{"formula": "Al₆ZnRu₅", "sg": "P-3m1, no. 164", "xc": "ML-r2SCAN", "formation energy [eV per atom]": -0.67}
{"formula": "CuBaP₂O₇", "sg": "P-1, no. 2", "xc": "ML-r²SCAN+U", "formation energy [eV per atom]": -2.54}